ML estimates for known or invented materials (not simulated directly)

SrAgPtCa in P4/nmm by ML-r2SCAN meta-GGA => CIELAB lightness 82
Ca$_3$LaIn$_3$Ge$_9$Ir$_4$ in I4mm by ML-r2SCAN meta-GGA => CIELAB lightness 75
Pt$_7$Sn$_8$Ni$_{19}$Ga$_3$Sc$_7$ in Cmmm by ML-r2SCAN meta-GGA => CIELAB lightness 78
Mo$_{13}$ScP$_9$ in P$\bar{6}$m2 by ML-r2SCAN meta-GGA => CIELAB lightness 78
Mo$_4$V$_5$Ta in P4/mmm by ML-r2SCAN meta-GGA => CIELAB lightness 81
In2Ga3Ru in C2/c by ML-r2SCAN meta-GGA => CIELAB lightness 81
Ce2Ta11Ti4In8W5 in C2/m by ML-r2SCAN meta-GGA => CIELAB lightness 78
OsScSi$_4$ in Pbam by ML-r2SCAN meta-GGA => CIELAB lightness 75
Ge$_6$La$_5$Mg in Immm by ML-r2SCAN meta-GGA => CIELAB lightness 74
YbGa2Ge in P4/mmm by ML-r2SCAN meta-GGA => CIELAB lightness 89
AuNiCaSi$_2$ in I$\bar{4}$m2 by ML-r2SCAN meta-GGA => CIELAB lightness 70
Sr2Zr2Sn2BC in P-3m1 by ML-r2SCAN meta-GGA => CIELAB lightness 73
AlGa$_2$Sc in Cmcm by ML-r2SCAN meta-GGA => CIELAB lightness 84
In$_5$AuPd$_4$ in Pbcn by ML-r2SCAN meta-GGA => CIELAB lightness 82
Mo$_3$CrMg$_2$ in P6$_3$/mmc by ML-r2SCAN meta-GGA => CIELAB lightness 82
Sc$_3$SbMg$_2$ in Immm by ML-r2SCAN+rVV10 => CIELAB lightness 76
Ir$_2$Mg$_5$Ni$_2$ in P2/m by ML-r2SCAN meta-GGA => CIELAB lightness 80
IrCdGe in I4/mmm by ML-r2SCAN meta-GGA => CIELAB lightness 74
Co$_4$Ga$_5$Zn$_7$Al$_3$ in P4/mmm by ML-r2SCAN meta-GGA => CIELAB lightness 80
Nb3Fe6Si2Mo in P-3m1 by ML-r2SCAN meta-GGA => CIELAB lightness 79
Nb$_2$Ge$_5$Te$_{12}$Se$_3$O$_3$ in C2/m by ML-r2SCAN meta-GGA => CIELAB lightness 71
Zn$_3$Re$_2$Ca$_4$ in C2/m by ML-r2SCAN meta-GGA => CIELAB lightness 77
Ti$_6$Si$_{10}$Rh$_7$Au$_8$ in I4/mmm by ML-r2SCAN meta-GGA => CIELAB lightness 78
Pt$_2$Rh$_5$Ta$_2$ in C2/m by ML-r2SCAN meta-GGA => CIELAB lightness 82